ML-r2SCAN predicts that AlPON2 [Cc, No. 9] has an energy of cohesion of 5.50 eV/atom.
ML-r²SCAN+rVV10 gives KAuHfTe3 [P21/m, No. 11] an energy of cohesion of 4.06 eV/atom.
ML-r2SCAN predicts that Na3AlF6 [Amm2, No. 38] has an energy of cohesion of 4.59 eV/atom.
ML-r2SCAN gives Sr3Y2N4 [P-3m1, No. 164] an energy of cohesion of 4.82 eV/atom.
ML-r2SCAN gives Mn13Rh3 [P4/mmm] an energy of cohesion of 3.86 eV/atom.
ML-r²SCAN+rVV10 predicts that Tl3Tb2AcSe6 [C2/m, No. 12] has an energy of cohesion of 4.64 eV/atom.
ML-r2SCAN gives SrLa2Sn2 [P4/mbm] an energy of cohesion of 4.06 eV/atom.
ML-r2SCAN gives CaLa2Mg9Bi2Rh [R-3m, No. 166] an energy of cohesion of 2.71 eV/atom.
ML-r2SCAN predicts that TiCuPdPt [Pmmm] has an energy of cohesion of 5.22 eV/atom.
ML-r2SCAN predicts that NaVO3 [Pnma, No. 62] has an energy of cohesion of 5.31 eV/atom.
ML-r²SCAN+rVV10 predicts that GaSnPdSe2 [Pm, No. 6] has an energy of cohesion of 3.79 eV/atom.
ML-r2SCAN gives CaSc2Te4 [P2/m] an energy of cohesion of 4.30 eV/atom.
ML-r2SCAN predicts that Sc4AsS2 [Pnma] has an energy of cohesion of 5.22 eV/atom.
ML-r²SCAN+rVV10 predicts that Nb14In23SnO30 [P-6m2, No. 187] has an energy of cohesion of 5.44 eV/atom.
ML-r2SCAN gives MnNi14Ge [Cmmm, No. 65] an energy of cohesion of 4.59 eV/atom.
ML-r2SCAN gives In2MnScSe4 [P2/m, No. 10] an energy of cohesion of 3.81 eV/atom.
ML-r²SCAN+rVV10 gives BiSbS4 [Cm] an energy of cohesion of 3.17 eV/atom.
ML-r2SCAN predicts that Ti2Al2Fe28Si3Ge3 [P3, No. 143] has an energy of cohesion of 4.69 eV/atom.
ML-r2SCAN predicts that Mg2Ti3Pt21Cu2 [R-3m, No. 166] has an energy of cohesion of 5.83 eV/atom.
ML-r2SCAN predicts that double perovskite Ba2DyReO6 has an energy of cohesion of 6.25 eV/atom.
ML-r2SCAN gives K3RbTl2F6 [C2/m, No. 12] an energy of cohesion of 3.59 eV/atom.
ML-r2SCAN predicts that RbLiBaS2 [Cm, No. 8] has an energy of cohesion of 3.84 eV/atom.
ML-r²SCAN+rVV10 gives NaAlGe2O6 [I4/mcm] an energy of cohesion of 5.24 eV/atom.
ML-r2SCAN predicts that V6CuMo5Pd2 [Immm] has an energy of cohesion of 4.99 eV/atom.
ML-r2SCAN gives Rb3Cu2MgF9 [Cmcm, No. 63] an energy of cohesion of 4.00 eV/atom.
ML-r²SCAN+rVV10 gives AgOsSe2 [P63mc, No. 186] an energy of cohesion of 4.27 eV/atom.
ML-r2SCAN predicts that BaTi28Tc26Pt4 [P4/mmm, No. 123] has an energy of cohesion of 6.03 eV/atom.
ML-r²SCAN+rVV10 gives Ba2InS3I [P4/nmm, No. 129] an energy of cohesion of 4.32 eV/atom.
ML-r2SCAN gives Zr2IrAg [P4/mmm, No. 123] an energy of cohesion of 5.81 eV/atom.
ML-r2SCAN predicts that LaAu4Ga4 [Pmc21] has an energy of cohesion of 3.66 eV/atom.
ML-r²SCAN+rVV10 gives FrRbBrCl5 [Pm-3n, No. 223] an energy of cohesion of 2.49 eV/atom.
ML-r²SCAN+rVV10 gives CaZnN [Cmcm] an energy of cohesion of 3.58 eV/atom.